Neural-network predictions for real and hypothetical materials.

Si₀.₄₃Ta₀.₃₈Y₀.₁₉O₁.₁₄N₀.₆₄ glass was studied in ML-DFT-r2SCAN (remark: a learned potential made the glass), where its estimated gap with tail states equals 2.72 eV.

Within ML-DFT-r2SCAN, Si₀.₈Mg₀.₂O₁.₄₇N₀.₂₂ glass (remark: a learned potential made the glass) is found to have an estimated gap with tail states of 3.85 eV.

Si₀.₈₆Ta₀.₁₄O₁.₅₆N₀.₃₄ glass was studied in ML-DFT-r2SCAN (remark: a learned potential made the glass), where its estimated gap with tail states equals 2.70 eV.

Within ML-DFT-HSE06, Si₄₁S₃₇As₁₆Ga₆ glass (remark: a learned potential made the glass) is found to have an estimated gap without tail states of 2.39 eV.

SiO₂-Ta₂O₅-Y₂O₃-Al₂O₃ glass (molar ratio 52.9:22.1:15.4:9.6) was studied in ML-DFT-r2SCAN (remark: a learned potential made the glass), where its estimated gap with tail states equals 4.03 eV.

Within ML-r2SCAN+D3, Se₇₇S₁₂Si₁₁ glass (remark: a learned potential made the glass) is found to have an estimated gap without tail states of 1.80 eV.

Se₆₅Te₁₆Si₁₀Sb₉ glass was studied in ML-r2SCAN+D3 (remark: a learned potential made the glass), where its estimated gap without tail states equals 1.33 eV.

amorphous Y55Al35Si10 oxide was studied in ML-DFT-HSE06 (remark: a learned potential made the glass), where its estimated gap with tail states equals 5.25 eV.

Se₅₄Ge₃₂Te₁₄ glass was studied in ML-DFT-HSE06 (remark: a learned potential made the glass), where its estimated gap without tail states equals 1.91 eV.

Within ML-DFT-r2SCAN, amorphous Ge47Ta41Y12 oxynitride with 40% N (remark: a learned potential made the glass) is found to have an estimated gap with tail states of 2.62 eV.

Within ML-DFT-HSE06, MgO-Al₂O₃-Ta₂O₅-SiO₂ glass (molar ratio 74.1:11.2:6.5:8.2) (remark: a learned potential made the glass) is found to have an estimated gap with tail states of 4.98 eV.

amorphous Ge30Si13Sb5S34Te18 was studied in ML-DFT-HSE06 (remark: a learned potential made the glass), where its estimated gap without tail states equals 1.87 eV.